Estimated by a model fitted to DFT

Q: What does ML-r2SCAN give for interstitial Fe diffusion in HfO2 in P21/c (monoclinic, charge 0)?
A: The kinetic barrier to long-range diffusion is 2.32 eV.